Estimates from a network trained on simulations for known or invented materials (not first-principles results):

We ran ML-r2SCAN on Y4ZrO5 in I4/mmm and found that its formation energy is -3.06 eV/atom. We ran ML-r2SCAN with HSE06 band edges on V$_2$C in contact with GaAs(001) (remark: this method failed a lab check) and found that its electron barrier is 0.57 eV.